# Output of a DFT surrogate for real and hypothetical materials (not first-principles results)

In2CrCu3C2 (space group No. 156) by ML-r2SCAN meta-GGA → ρ × λ (best axis) 14.3 ×10⁻¹⁶ Ω m²
PdNb5Mn2 (space group P-4m2) by ML-r2SCAN meta-GGA → ρ × λ (best axis) 16.5 ×10⁻¹⁶ Ω m²
Ir9Hg4Ag8Ac3 (space group No. 139) by ML-r2SCAN meta-GGA → ρ × λ (best axis) 18.5 ×10⁻¹⁶ Ω m²
Zr2Ni6Sc (space group C2/m) by ML-r2SCAN meta-GGA → ρ × λ (best axis) 12.7 ×10⁻¹⁶ Ω m²
PrTl3Cu6Ni3Ag3 (space group P4/mmm) by ML-r2SCAN meta-GGA → ρ × λ (best axis) 13.9 ×10⁻¹⁶ Ω m²
Zn2Rh7 (space group No. 164) by ML-r2SCAN meta-GGA → ρ × λ (best axis) 6.70 ×10⁻¹⁶ Ω m²
Cu3As (space group R3m) by ML-r2SCAN+rVV10 → ρ × λ (best axis) 20.1 ×10⁻¹⁶ Ω m²
Y4C2InS (space group No. 187) by ML-r2SCAN meta-GGA → ρ × λ (best axis) 22.8 ×10⁻¹⁶ Ω m²